We used a machine-learned model to estimate what the named method would give for every value below; these are not calculations or measurements. Some random noise has been added.

We report the ML-predicted r2SCAN interfacial work of separation (both surfaces relaxed, impurity retained by the one that binds it more strongly) for NiGe(210) (MnP structure) covered first with 0.44 ML of N and then with Cr(110) (remark: not checked against measurements) as about 1.7 J/m2.
Estimated neutral-interstitial binding energy for a single Hf interstitial held at a vacancy decorated with three S on adjacent substitutional sites in Si (ML-predicted HSE06): about 2.36 eV.
In the case of amorphous Nb2O5 on Si(001) with Bi substituting for Si at the interface (remark: an idealized interface; a learned potential made the glass), the best-site segregation energy from ML-predicted r2SCAN is 0.0 eV.
If you need the relaxed interfacial work of separation for Al(111) on B-ended aluminium diboride-type TaB2(0001) with 8.7 F atoms per square nanometre trapped beneath the film (remark: not checked against measurements), ML-predicted r2SCAN gives 1.3 J/m2.
The table lists the ML-predicted r2SCAN+rVV10 relaxed interfacial work of separation for TiSi2(010) (C54 structure) coated with Ru(0001), with 8.6e14 atoms/cm² of N at the boundary (remark: this method has passed no lab check, and failed one on pairs that react) as 3.81 J/m².
Note that the ML-predicted r2SCAN minimum segregation energy (interface minus semiconductor interior, at the most favourable site) for interstitial Cl at the junction of amorphous HfO1.22N0.52 and SiGe(001) (remark: an idealized interface; a learned potential made the glass) is -0.99 eV.
Q: What is the ML-predicted r2SCAN relaxed film-substrate work of separation for Li(110) deposited over 9.8e14 H atoms per square centimetre on N-ended Ta2N(-12-11) (ε-Fe2N structure) (remark: not checked against measurements)? A: 2.1 J/m2.
The ML-predicted r2SCAN value of the relaxed work of separation for an interface holding 14.0 atoms/nm² of C between Cu(111) and C40-type TaSi2(0001) (remark: not checked against measurements) is 2.1 J/m².
Here the segregation energy (minimum dopant energy over interface sites minus its energy within the semiconductor) for interstitial Ta at the interface that SiGe(001) forms with VPt3 (relaxed from COD 2311011) (remark: an idealized interface) is given by ML-predicted r2SCAN as -2.8 eV.
ML-predicted HSE06 predicts the neutral-pair binding energy for SiGe, ordered as zinc blende (the real alloy is random) containing a single Ni interstitial and one Cr atom in place of a host Ge atom as nearest neighbours to be 1.6 eV.
Property: impurity-modified work of separation; system: Pd(001) deposited over N at a dose of 4.3e14 cm^-2 on delafossite-type PtCoO2(01-12) (remark: this method has passed no lab check, and failed one on pairs that react); ML-predicted r2SCAN+rVV10 value: about 1.6 J/m2.
The relaxed work of adhesion obtained with ML-predicted r2SCAN+rVV10 for NiAl(110) on N-ended TaN(11-21) (ε-TaN structure) with Si at a dose of 7.1e14 cm^-2 between them (remark: this method has passed no lab check, and failed one on pairs that react) is 2.8 J/m².
ML-predicted r2SCAN | amorphous Mg0.8Al0.2O1.1 on Si(001) with H at an interstitial site at the interface (remark: an idealized interface; a learned potential made the glass) | interface segregation energy | -0.7 eV
The bulk-to-interface segregation energy that ML-predicted r2SCAN assigns to interstitial Li at an interface site in the Zr5Ge3/Si(110) stack (remark: an idealized interface) is -0.5 eV.
The ML-predicted HSE06 functional places the association energy (energy released on pairing, with all species neutral) for the first-neighbour pair formed by W at a site normally held by Ge and a single Cl atom replacing O in GeO2 (P42/mnm) at 2.4 eV.
For a cluster of two As substituted next to a vacancy in silicon, we find the ML-predicted HSE06 total neutral-cluster binding energy to be about 3.73 eV.
The ML-predicted r2SCAN+rVV10 functional places the interfacial work of separation for TiN(001) on baddeleyite-type ZrO2(-111) with an amount of Cl equivalent to 0.30 ML between them (remark: this method failed a lab check: a work of adhesion's change between two substrates) at 0.6 J/m².
Going by ML-predicted r2SCAN, the segregation energy per atom (most stable interface position minus a position inside the semiconductor) for TiB2 on Si(111) with Ge substituting for Si at the interface (remark: an idealized interface) should be about -0.3 eV.
